Machine-learning estimates, not calculations

ZrGe2(021)/CoAl(100) interface
functional: ML-r2SCAN+rVV10
work of separation: 4.22 J m-2